# Surrogate-model predictions for possibly hypothetical materials

When rhombohedral Cu4Hf7S16 [R-3m, no. 166] is calculated with ML-r²SCAN, the shear modulus μ is 33.2 GPa.